Estimated by a model fitted to DFT

baddeleyite (zirconium dioxide), Mg–Sb defect pair (MgZr–SbZr) by ML-predicted HSE06 -> binding energy E_b (Mg_Zr′′ + Sb_Zr′ ⇌ (Mg_Zr-Sb_Zr)′′′, positive = bound) -0.11 eV
wurtzite GaN [P63mc], F on N's site next to W on Ga's site by ML-estimated HSE06 -> binding energy E_b (F_N•• + W_Ga•• ⇌ (F_N-W_Ga)••••, positive = bound) -1.8 eV
zinc(II) oxide (ZnO), C–Mn defect pair (C_Zn–Mnᵢ) by ML-predicted HSE06 -> binding energy E_b (C_Zn• + Mnᵢ× ⇌ (C_Zn-Mnᵢ)•, positive = bound) 2.32 eV
zinc-blende GaP [F-43m], Cl on P's site next to Zn on Ga's site by estimated HSE06 -> binding energy E_b (Cl_P× + Zn_Ga′ ⇌ (Cl_P-Zn_Ga)′, positive = bound) 0.43 eV
HfZrO4 [Pc], Al on Zr's site next to a vacancy of Hf, an ordered alloy by surrogate HSE06 -> binding energy E_b (Fermi energy at mid-gap, positive = bound) -0.07 eV
aluminum arsenide (AlAs), W–K defect pair (W_Al–Kᵢ) by ML-HSE06 -> binding energy E_b (W_Al× + Kᵢ• ⇌ (W_Al-Kᵢ)•, positive = bound) 0.29 eV
α-Al2O3 [R-3c], Be on Al's site next to interstitial Ni by surrogate HSE06 -> binding energy E_b (Be_Al′ + Niᵢ× ⇌ (Be_Al-Niᵢ)′, positive = bound) 0.57 eV
aluminum nitride (AlN), Mg–Ta defect pair (MgAl–TaAl) by ML-HSE06 -> binding energy E_b (neutral defects, positive = bound) 4.36 eV